Approximate values from a learned model for possibly hypothetical materials:

| Formula | Space group | Method | Remark | Result |
|---|---|---|---|---|
| Ba6Sc4Cu15Si2 | Pm | ML-r2SCAN | - | spontaneous magnetization 0.015 T |
| Cs2(H3PO4)(SO4) | P3121 | ML-r2SCAN | - | predicted Eg (direct) 6.02 eV |
| monoclinic BaMnO₈Ta₂ | C2/m | ML-r2SCAN+U shifted to the HSE06 gap | - | optical birefringence (λ → ∞) 0.081 |
| monoclinic F₄GaH | Cc | ML-r2SCAN+rVV10 | - | atomic volume 10.23 Å^3/atom |
| orthorhombic AgSSe₂SrY | Cmcm | ML-r2SCAN | - | Eg (r2SCAN, no SOC) 1.79 eV |
| tetragonal Ba₃Hf₂O₇ | I4/mmm | ML-r2SCAN | - | universal elastic anisotropy index 0.191 |
| Fe(110) on top of W-terminated W₂B(001) | - | ML-r2SCAN+rVV10 | this method failed a lab check | min(W_sep, 2γ_metal) 5.4 J m-2 |
| trigonal BaC₂Cs₂F₃O₆Pb₂PoTl | P3m1 | ML-r2SCAN | - | cohesive energy of the solid 4.62 eV per atom |